Q: What does ML-r2SCAN with HSE06 band edges give for Mn on In's site in Sr2In2O5 [C2/m] (remark: further charges may be stable)?
A: The transition level above valence band (+1/0) is 1.65 eV.

Q: What does ML-r2SCAN with HSE06 band edges give for V_Si in SiC₇ [P4̄3m] (remark: further charges may be stable)?
A: The transition level above valence band (+1/0) is 0.68 eV.

Task: estimate the ML-HSE06 result for Li_Sr in Sr₆Y₂Ga₄O₁₅ [C2] (remark: further charges may be stable).
Answer: transition level above valence band (+1/0) 0.48 eV

Q: What does ML-HSE06 give for Al on Mg's site in AgMg2InSe4 [I-42m] (remark: further charges may be stable)?
A: The transition level above valence band (+1/0) is 2.18 eV.

Task: estimate the ML-r2SCAN with HSE06 band edges result for Al_Si in Be₂Si₂As₃P [I4̄] (remark: further charges may be stable).
Answer: transition level above valence band (+1/0) 0.01 eV

Task: estimate the ML-HSE06 result for Inᵢ in Ba₂GaSbO₆ [I4/m] (remark: further charges may be stable).
Answer: transition level above valence band (+1/0) 2.68 eV

Task: estimate the ML-DD-RSH-CAM result for Br_Se in W₂SeS₃ [P3m1] (remark: further charges may be stable).
Answer: transition level above valence band (+1/0) 1.22 eV

Task: estimate the ML-DD-RSH-CAM result for Zr_Y in SrY₂O₄ [Cmcm] (remark: further charges may be stable).
Answer: transition level above valence band (+1/0) 5.65 eV

Task: estimate the ML-r2SCAN with HSE06 band edges result for O_Al in Al₇O₃N₅ [R3m] (remark: further charges may be stable).
Answer: transition level above valence band (+1/0) 1.34 eV

Q: What does ML-HSE06 give for F_O in KBa₂AlO₄ [P3₁21] (remark: further charges may be stable)?
A: The transition level above valence band (+1/0) is 4.72 eV.

Task: estimate the ML-r2SCAN with HSE06 band edges result for Cl on O's site in LiScAlTlO4 [P21] (remark: further charges may be stable).
Answer: transition level above valence band (+1/0) 3.41 eV

Q: What does ML-r2SCAN with HSE06 band edges give for V_O in SnMo₂O₅ [P1̄] (remark: further charges may be stable)?
A: The transition level above valence band (+1/0) is 0.62 eV.

Q: What does ML-r2SCAN with HSE06 band edges give for Mo on Ta's site in Ta2O5 [Cm] (remark: further charges may be stable)?
A: The transition level above valence band (+1/0) is 3.06 eV.

Q: What does ML-HSE06 give for Oᵢ in EuGe₅SbClO₈ [Pc] (remark: further charges may be stable)?
A: The transition level above valence band (+1/0) is 0.34 eV.

Task: estimate the ML-DD-RSH-CAM result for Biᵢ in ScBiF₆ [R3̄] (remark: further charges may be stable).
Answer: transition level above valence band (+1/0) 6.51 eV

Q: What does ML-HSE06 give for Cl on S's site in Ca2P2S6 [P21/c] (remark: further charges may be stable)?
A: The transition level above valence band (+1/0) is 2.15 eV.